# A fitted model's guesses for real and hypothetical materials (not calculations)

Compound	Symmetry	System	Method	Remark	Result
NiPtBi₄ (0 1 1) surface	P2/m	-	ML-RPBE	-	ΔE_H (RPBE) 0.20 eV
P6/mmm ScB2(0001) on Fm-3m Li3Sb(100)	-	-	ML-r2SCAN+rVV10 with HSE06 band edges	this method failed a lab check	Ec − EF at the interface 0.72 eV
K2Pd3S4	Fmmm	(001) surface	ML-r²SCAN	-	ionization potential 3.98 eV
Ca₂InGe₄B₂F₁₅	C2/c	-	ML-HSE	-	predicted electronic band gap 4.07 eV
CaV₄O₁₁ (0 0 1) surface	Cmcm	-	ML-r²SCAN	-	surface energy σ 0.33 J/m2
LiBaAlAs₂	C2/m	-	ML-r2SCAN+rVV10	-	direction-averaged coefficient of linear thermal expansion (CLTE) at 300 K 13.7 ×10⁻⁶ K⁻¹
Ti₇Si (1 1 0) surface	Im3̄m	-	ML-RPBE	-	ΔE_C (RPBE) -0.06 eV
BaC₂	I4/mcm	Y at the Ba position, at the allowed chemical potentials that minimize its formation energy	ML-r2SCAN with HSE06 band edges	further charges may be stable	defect formation energy at mid-gap -0.11 eV